Estimated by a model fitted to DFT

| Crystal | Symmetry | System | Theory | Result |
|---|---|---|---|---|
| beta-gallium oxide | - | Cr at an interstitial site next to a substitutional Ti impurity at the Ga site (Cr(i)–Ti(Ga)) | ML-predicted HSE06 | complex binding energy (positive = bound) for Fermi level in the middle of the gap -0.75 eV |
| gallium phosphide (GaP) | - | Fe at an interstitial site next to a substitutional Si impurity at the Ga site (Fe(i)–Si(Ga)) | ML-predicted HSE06 | complex binding energy (positive = bound) for Si(Ga)[+] + Fe(i)[0] -> (Si(Ga)-Fe(i))[+] 0.08 eV |
| beta-Si3N4 | P63/m | Ag on Si's site next to Mg on Si's site | surrogate HSE06 | complex binding energy (positive = bound) for Fermi level at the conduction band minimum -2.34 eV |
| h-boron nitride | - | F at an interstitial site next to a N antisite on the B site (F(i)–N(B)) | ML-HSE06 | complex binding energy (positive = bound) for neutral pair from neutral constituents 3.95 eV |
| bixbyite indium oxide | Ia-3, no. 206 | O self-interstitial next to a substitutional C impurity at the O site (O(i)–C(O)) | estimated HSE06 | complex binding energy (positive = bound) for C(O)[4+] + O(i)[0] -> (C(O)-O(i))[4+] 3.01 eV |
| 4H-silicon carbide | - | substitutional Sn impurity at the C site next to a C antisite on the Si site (Sn(C)–C(Si)) | ML-estimated HSE06 | complex binding energy (positive = bound) for C(Si)[0] + Sn(C)[2+] -> (C(Si)-Sn(C))[2+] 2.3 eV |
| germanium (Ge) | - | substitutional Ni next to substitutional B (Ni(Ge)–B(Ge)) | ML-HSE06 | complex binding energy (positive = bound) for Fermi level in the middle of the gap -0.05 eV |
| hafnium oxide (HfO2) | Pca2_1, no. 29 | substitutional Mg impurity at the Hf site next to a substitutional B impurity at the Hf site (Mg(Hf)–B(Hf)) | ML-HSE06 | complex binding energy (positive = bound) for B(Hf)[3−] + Mg(Hf)[2−] -> (B(Hf)-Mg(Hf))[5−] -0.51 eV |
| sapphire (alumina) | - | substitutional Y impurity at the Al site next to a substitutional W impurity at the Al site (Y(Al)–W(Al)) | surrogate HSE06 | complex binding energy (positive = bound) for W(Al)[−] + Y(Al)[0] -> (W(Al)-Y(Al))[−] 0.43 eV |
| 2H-molybdenum disulfide | - | Li at an interstitial site next to a substitutional W impurity at the Mo site (Li(i)–W(Mo)) | ML-estimated HSE06 | complex binding energy (positive = bound) for W(Mo)[0] + Li(i)[+] -> (W(Mo)-Li(i))[+] -0.13 eV |
| α-quartz germanium dioxide | - | Cl at an interstitial site next to a substitutional Hf impurity at the Ge site (Cl(i)–Hf(Ge)) | ML-estimated HSE06 | complex binding energy (positive = bound) for Hf(Ge)[0] + Cl(i)[−] -> (Hf(Ge)-Cl(i))[−] 0.83 eV |
| A-lanthanum oxide | - | O self-interstitial next to Fe at an interstitial site (O(i)–Fe(i)) | surrogate HSE06 | complex binding energy (positive = bound) for Fe(i)[4+] + O(i)[0] -> (Fe(i)-O(i))[4+] 0.26 eV |
| gallium nitride (GaN) | - | H at an interstitial site next to a substitutional Ti impurity at the Ga site (H(i)–Ti(Ga)) | estimated HSE06 | complex binding energy (positive = bound) for neutral pair from neutral constituents 1.69 eV |
| monoclinic zirconia | P2_1/c, no. 14 | substitutional Y impurity at the Zr site next to a substitutional As impurity at the O site (Y(Zr)–As(O)) | ML-predicted HSE06 | complex binding energy (positive = bound) for As(O)[2+] + Y(Zr)[−] -> (As(O)-Y(Zr))[+] 0.67 eV |
| disilicon dinitride oxide (Si2N2O) | Cmc2_1, no. 36 | substitutional I impurity at the O site next to a substitutional Al impurity at the Si site (I(O)–Al(Si)) | estimated HSE06 | complex binding energy (positive = bound) for Al(Si)[0] + I(O)[+] -> (Al(Si)-I(O))[+] 1.78 eV |
| gallium arsenide (GaAs) | - | Li at an interstitial site next to the Ga self-interstitial (Li(i)–Ga(i)) | surrogate HSE06 | complex binding energy (positive = bound) for Ga(i)[+] + Li(i)[+] + 2 e⁻ -> (Ga(i)-Li(i))[0] 0.25 eV |
| zinc-blende Si0.5Ge0.5 | - | substitutional O impurity at the Ge site next to a substitutional La impurity at the Ge site (O(Ge)–La(Ge)), alloy in an ordered configuration | surrogate HSE06 | complex binding energy (positive = bound) for Fermi level in the middle of the gap 1.57 eV |
| cubic ceria | - | substitutional Te impurity at the O site next to a substitutional B impurity at the Ce site (Te(O)–B(Ce)) | estimated HSE06 | complex binding energy (positive = bound) for B(Ce)[−] + Te(O)[0] -> (B(Ce)-Te(O))[−] 2.19 eV |
| cubic diamond (carbon) | - | F at an interstitial site next to substitutional Te (F(i)–Te(C)) | ML-estimated HSE06 | complex binding energy (positive = bound) for Te(C)[0] + F(i)[−] -> (Te(C)-F(i))[−] 0.79 eV |
| zinc-blende InP | F-43m | F on P's site next to S on P's site | ML-HSE06 | complex binding energy (positive = bound) for Fermi level in the middle of the gap -0.12 eV |
| zinc-blende ZnS | - | substitutional Ta impurity at the Zn site next to a substitutional C impurity at the S site (Ta(Zn)–C(S)) | estimated HSE06 | complex binding energy (positive = bound) for Fermi level in the middle of the gap 1.53 eV |
| IGZO (InGaZnO4) | P2/m, no. 10 | substitutional W impurity at the Ga site next to a substitutional N impurity at the O site (W(Ga)–N(O)), alloy in an ordered configuration | ML-predicted HSE06 | complex binding energy (positive = bound) for N(O)[−] + W(Ga)[2+] -> (N(O)-W(Ga))[+] 1.49 eV |
| low quartz (silica) | - | substitutional P impurity at the O site next to a substitutional C impurity at the O site (P(O)–C(O)) | ML-estimated HSE06 | complex binding energy (positive = bound) for C(O)[0] + P(O)[+] -> (C(O)-P(O))[+] 3.65 eV |
| wurtzite AlN | P63mc | P on N's site next to a vacancy of N | ML-estimated HSE06 | complex binding energy (positive = bound) for P(N)[0] + V(N)[2+] -> (P(N)-V(N))[2+] 0.45 eV |